A fitted model's guesses for materials that may not exist:

ML-r2SCAN gives CaIn6Si2O14 (space group P21/c) a static dielectric constant κ of 13.4.
ML-r2SCAN gives Am3YO6 (space group #139) a static dielectric constant κ of 19.1.
ML-r2SCAN gives iridium diphosphide (space group #14) a static dielectric constant κ of 20.8.
ML-HSE06 gives SrLu2O(BO3)2 (space group C2/m) a static dielectric constant κ of 11.1.
ML-r²SCANh predicts that Na2Si4O9 (space group P21/c) has a static dielectric constant κ of 5.61.
ML-r2SCAN predicts that Sr2SbO2(AsO4) (space group Cmcm) has a static dielectric constant κ of 11.8.
ML-r2SCAN predicts that V2Cr3PO14 (space group P1) has a static dielectric constant κ of 11.9.
ML-r2SCAN predicts that strontium metaniobate (space group #55) has a static dielectric constant κ of 59.1.
ML-r²SCAN+U and HSE06 predicts that AlSeO9Nb2 (space group #130) has a static dielectric constant κ of 13.6.
ML-r2SCAN gives TaTiAlO6 (space group #30) a static dielectric constant κ of 35.0.
ML-r²SCAN+U and HSE06 gives Co4Sr3Ba3Te2O18 (space group #164) a static dielectric constant κ of 21.7.
ML-r2SCAN predicts that Cd4Sc3CeSb4Te4 (space group #160) has a static dielectric constant κ of 23.5.
ML-r²SCAN+U and HSE06 predicts that CrBiF5 (space group #15) has a static dielectric constant κ of 11.9.
ML-r2SCAN gives ordered Mg0.5Zn0.5Te (space group #31) a static dielectric constant κ of 8.8.
ML-r²SCAN and r²SCAN+rVV10 predicts that Sn16SeS31 (space group R3m) has a static dielectric constant κ of 12.9.
ML-r²SCAN0 predicts that Zn3Sb2O8 (space group #2) has a static dielectric constant κ of 10.9.
ML-PBEsol+U gives VSrO3Cl (space group #62) a static dielectric constant κ of 14.0.
ML-r2SCAN predicts that Sr17Ga4B9C3N3O35 (space group R3) has a static dielectric constant κ of 11.2.
ML-HSE06 gives GaLiAs2O7 (space group #14) a static dielectric constant κ of 8.5.
ML-r²SCAN+U and HSE06 gives MnP4O11 (space group #14) a static dielectric constant κ of 5.11.
ML-r2SCAN predicts that Ta2RbCsO6 (space group #12) has a static dielectric constant κ of 12.3.
ML-r²SCANh gives ZnAlON (space group Pca21) a static dielectric constant κ of 8.4.
ML-r²SCAN and r²SCAN+rVV10 predicts that Zr3MnK2S8 (space group #160) has a static dielectric constant κ of 21.2.
ML-r2SCAN gives AcLaO2Se (space group #107) a static dielectric constant κ of 22.0.